Co(0001)/HfO₂(100) (polar orthorhombic hafnia type) interface by ML-r²SCAN+rVV10 (remark: this method failed a lab check) -> interfacial work of separation 1.45 J/m^2
La4CoTe [C2/c] by ML-r²SCAN -> formation energy per atom -0.56 eV/atom